Estimated by a model fitted to DFT

Calculations on interstitial Fe next to interstitial Ni in diamond cubic Si (Fd-3m) with ML-estimated HSE06 yield an E_bind for (Fe_i–Ni_i)^{•} formed from Fe_i^{•} + Ni_i^{×} (positive if bound) of 0.18 eV.
Calculations on the complex formed by Ca at the Ti position and an O vacancy (CaTi–VO) in anatase TiO2 (I41/amd) with surrogate HSE06 yield an E_bind for E_F at the CBM (positive if bound) of 0.5 eV.
With ML-estimated HSE06, we obtain for the complex formed by S at the N position and H at an interstitial site (S_N–H_i) in beta-Si3N4 an E_bind for (S_N–H_i)^{••} formed from S_N^{•} + H_i^{•} (positive if bound) of -0.6 eV.
Calculations on interstitial N next to interstitial N in monoclinic HfO2 (P21/c) with ML-HSE06 yield an E_bind for neutral defects (positive if bound) of 1.87 eV.
Calculations on the complex formed by N at the C position and Cr at an interstitial site (N_C–Cr_i) in 3C-SiC (F-43m) with surrogate HSE06 yield an E_bind for (N_C–Cr_i)^{••} formed from N_C^{•} + Cr_i^{•} (positive if bound) of -0.33 eV.
With estimated HSE06, we obtain for the complex formed by a Zr vacancy and F at an interstitial site (V_Zr–F_i) in baddeleyite (ZrO2) an E_bind for (V_Zr–F_i)′′′′′ formed from V_Zr′′′′ + F_i′ (positive if bound) of 0.09 eV.
Calculations on Hf on Ga's site next to Te on As's site in zinc-blende GaAs (F-43m) with ML-predicted HSE06 yield an E_bind for (Hf_Ga–Te_As)^{×} formed from Hf_Ga^{•} + Te_As^{•} + 2 e⁻ (positive if bound) of -0.08 eV.
Calculations on the complex formed by a substitutional Bi dopant and Na at an interstitial site (Bi_C–Na_i) in C (Fd-3m) with estimated HSE06 yield an E_bind for neutral defects (positive if bound) of 3.41 eV.
Calculations on the complex formed by K at the Be position and Si at the Be position (KBe–SiBe) in wurtzite BeO with ML-HSE06 yield an E_bind for E_F at the VBM (positive if bound) of -0.79 eV.
Calculations on the complex formed by Be at the Al position and Si at the Al position (BeAl–SiAl) in sapphire (Al2O3) with ML-estimated HSE06 yield an E_bind for (Be_Al–Si_Al)′′ formed from Be_Al′ + Si_Al′ (positive if bound) of 0.02 eV.
With ML-predicted HSE06, we obtain for the complex formed by I at the P position and Ni at an interstitial site (I_P–Ni_i) in zinc-blende InP an E_bind for (I_P–Ni_i)^{×} formed from I_P^{×} + Ni_i^{×} (positive if bound) of 0.15 eV.
Calculations on the complex formed by Sn at the Ga position and Cu at an interstitial site (Sn_Ga–Cu_i) in beta-Ga2O3 with ML-estimated HSE06 yield an E_bind for (Sn_Ga–Cu_i)^{×} formed from Sn_Ga^{•} + Cu_i′ (positive if bound) of 0.8 eV.
Calculations on Mo on Sn's site next to Y on Sn's site in α-SnO (P4/nmm) with ML-HSE06 yield an E_bind for (Mo_Sn–Y_Sn)^{•} formed from Mo_Sn^{×} + Y_Sn^{•} (positive if bound) of 0.16 eV.
With surrogate HSE06, we obtain for the complex formed by F at the O position and Te at the O position (FO–TeO) in tetragonal rutile SnO2 an E_bind for (F_O–Te_O)^{•••••••} formed from F_O^{•} + Te_O^{••••••} (positive if bound) of -1.19 eV.
Calculations on the complex formed by an O vacancy and Cl at an interstitial site (V_O–Cl_i) in rutile GeO2 with surrogate HSE06 yield an E_bind for (V_O–Cl_i)^{•••} formed from V_O^{••} + Cl_i^{•} (positive if bound) of 0.19 eV.
Calculations on interstitial H next to interstitial Na in hexagonal La2O3 (P-3m1) with ML-predicted HSE06 yield an E_bind for E_F at midgap (positive if bound) of 0.05 eV.